crystal	space group	theory	largest phonon band gap [cm^-1]
orthorhombic ordered Li<sub>2</sub>ZnSe<sub>0.25</sub>S<sub>1.75</sub>	Pbca	ML-r2SCAN	9